Compound, Space group, Functional, Predicted E_gap [eV]
Rb2 Se4 Sn1 Zn1, Fddd, ML-HSE06, 2.71
Mg7 Mn24 O46 Zn1, P-3m1, ML-HSE06, 1.72
Rb2Na2Zn4SbAs3, P-3m1, ML-HSE06, 0.59
Bi2 Li1 Nb1 O10 Te2, P-1, ML-HSE06, 3.77
N2 O9 Ti7, C2/m, ML-HSE06, 0.33
C23H38N2O, C2, ML-HSE06, 5.33
As1 Ga4 In1 Sb4, P21/c, ML-HSE06, 0.63
Ag2HgSeCl2, Pca21, ML-HSE06, 2.26
Cr6 Pd1 Pt1 Se13, Cmmm, ML-HSE06, 0.00
Cs1 I6 La1 Li2, P4/nmm, ML-DD-r2SCANH with spin-orbit coupling, 4.75
SrK2Ni2, Pnma, ML-DD-r2SCANH with spin-orbit coupling, 1.15
Cu3SbS3, P213, ML-HSE06, 2.20